Estimated by a model fitted to DFT

Task: estimate the ML-estimated r2SCAN+rVV10 result for C2/c BiVO4(110) on C2/c GdNbO4(110).
Answer: work of separation 1.41 J/m²

Q: What does ML-estimated r2SCAN+rVV10 give for cubic PrH<sub>2</sub> (111) with an orthorhombic ZrPtGe (001) overlayer?
A: The work of separation is 2.55 J/m².

Q: What does ML-estimated r2SCAN+rVV10 give for P6/mmm YSi2(10-11) on P63/mmc Cd(10-10)?
A: The work of separation is 1.19 J/m².

Task: estimate the ML-estimated r2SCAN+rVV10 result for cubic LaP (100) with a cubic CaO (100) overlayer.
Answer: work of separation 0.59 J/m²

Q: What does ML-estimated r2SCAN+rVV10 give for Fm-3m YP(100) on F-43m GaAs(100) (remark: this method failed a lab check: work of separation)?
A: The work of separation is 1.25 J/m².

Q: What does ML-estimated r2SCAN+rVV10 give for cubic SrMg (110) with an orthorhombic Fe<sub>3</sub>C (110) overlayer?
A: The work of separation is 1.89 J/m².

Q: What does ML-estimated r2SCAN+rVV10 give for hexagonal MoP (10-11) with a tetragonal Nb<sub>3</sub>B<sub>2</sub> (100) overlayer?
A: The work of separation is 4.07 J/m².

Task: estimate the ML-estimated r2SCAN+rVV10 result for Ce(111) on SiO2(110) (rutile structure) (remark: this method failed a lab check: a work of adhesion's change between two substrates).
Answer: work of separation 1.9 J/m²

Task: estimate the ML-estimated r2SCAN+rVV10 result for tetragonal PtS (101) with a hexagonal Ti (0001) overlayer (remark: this method failed a lab check: work of separation).
Answer: work of separation 3.96 J/m²

Q: What does ML-estimated r2SCAN+rVV10 give for orthorhombic MgTi<sub>2</sub>O<sub>5</sub> (110) with a tetragonal TiAl<sub>3</sub> (112) overlayer (remark: this method failed a lab check: work of separation)?
A: The work of separation is 1.4 J/m².

Task: estimate the ML-estimated r2SCAN+rVV10 result for I41/amd YSi2(001) on Pm-3m NbIr3(100).
Answer: work of separation 6.53 J/m²

Task: estimate the ML-estimated r2SCAN+rVV10 result for tetragonal AlInP<sub>2</sub> (112) [zincblende (110)] with a cubic Pb (110) overlayer (remark: this method failed a lab check: work of separation).
Answer: work of separation 0.76 J/m²

Task: estimate the ML-estimated r2SCAN+rVV10 result for cubic ScF<sub>3</sub> (110) with a cubic SrTl (110) overlayer (remark: this method failed a lab check: work of separation).
Answer: work of separation 1.22 J/m²

Task: estimate the ML-estimated r2SCAN+rVV10 result for hexagonal Zr<sub>2</sub>InN (0001) with a hexagonal WN (10-12) overlayer.
Answer: work of separation 4.47 J/m²

Task: estimate the ML-estimated r2SCAN+rVV10 result for orthorhombic BeO<sub>2</sub>H<sub>2</sub> (001) with a tetragonal CoF<sub>2</sub> (100) overlayer.
Answer: work of separation 1.13 J/m²

Q: What does ML-estimated r2SCAN+rVV10 give for cubic IrAs<sub>3</sub> (110) with a tetragonal AlInAs<sub>2</sub> (100) [zincblende (110)] overlayer?
A: The work of separation is 1.75 J/m².

Task: estimate the ML-estimated r2SCAN+rVV10 result for Pmmn Cu3Sn(001) on P213 CoSi(100).
Answer: work of separation 2.4 J/m²

Q: What does ML-estimated r2SCAN+rVV10 give for cubic HoRh (111) with a cubic ZrIr<sub>3</sub> (111) overlayer?
A: The work of separation is 3.79 J/m².

Task: estimate the ML-estimated r2SCAN+rVV10 result for Na(110) on MoN(10−10) (δ-MoN structure) (remark: this method has passed no lab check, and failed one on pairs that react).
Answer: work of separation 1.36 J/m²

Q: What does ML-estimated r2SCAN+rVV10 give for cubic Fe (110) with a cubic TmIn<sub>3</sub> (100) overlayer?
A: The work of separation is 2.53 J/m².

Q: What does ML-estimated r2SCAN+rVV10 give for rhombohedral RbNdSe<sub>2</sub> (0001) with a hexagonal BaAg<sub>5</sub> (10-10) overlayer (remark: this method failed a lab check: work of separation)?
A: The work of separation is 0.46 J/m².

Task: estimate the ML-estimated r2SCAN+rVV10 result for orthorhombic YSi (111) with a tetragonal YSi<sub>2</sub> (001) overlayer.
Answer: work of separation 2.03 J/m²

Task: estimate the ML-estimated r2SCAN+rVV10 result for hexagonal Hf (0001) with an orthorhombic YSi (111) overlayer.
Answer: work of separation 3 J/m²

Task: estimate the ML-estimated r2SCAN+rVV10 result for orthorhombic BaSi<sub>2</sub>O<sub>5</sub> (100) with a hexagonal TaSi<sub>2</sub> (10-11) overlayer (remark: this method failed a lab check: work of separation).
Answer: work of separation 0.63 J/m²

Task: estimate the ML-estimated r2SCAN+rVV10 result for I41md NbAs(103) on Pm-3m VRh3(110).
Answer: work of separation 3.46 J/m²

Q: What does ML-estimated r2SCAN+rVV10 give for rhombohedral MoS<sub>2</sub> (0001) with a cubic AgCl (110) overlayer?
A: The work of separation is 0.44 J/m².

Q: What does ML-estimated r2SCAN+rVV10 give for cubic Co<sub>2</sub>MnSn (110) with a cubic Nb (110) overlayer?
A: The work of separation is 4.18 J/m².

Task: estimate the ML-estimated r2SCAN+rVV10 result for cubic SrZrO<sub>3</sub> (100) with a cubic BaO (100) overlayer.
Answer: work of separation 0.9 J/m²

Q: What does ML-estimated r2SCAN+rVV10 give for trigonal Pr<sub>2</sub>O<sub>2</sub>S (0001) with an orthorhombic LaYO<sub>3</sub> (100) overlayer?
A: The work of separation is 1.38 J/m².

Q: What does ML-estimated r2SCAN+rVV10 give for Rh(111) on ThO2(110) (fluorite structure) (remark: this method failed a lab check: a work of adhesion's change between two substrates)?
A: The work of separation is 1.38 J/m².

Q: What does ML-estimated r2SCAN+rVV10 give for monoclinic MgWO<sub>4</sub> (010) with a cubic CoGa (110) overlayer (remark: this method failed a lab check: work of separation)?
A: The work of separation is 0.55 J/m².

Task: estimate the ML-estimated r2SCAN+rVV10 result for orthorhombic Ru<sub>5</sub>Si<sub>3</sub> (010) with a TaN (10-11) [P-62m] overlayer.
Answer: work of separation 3.31 J/m²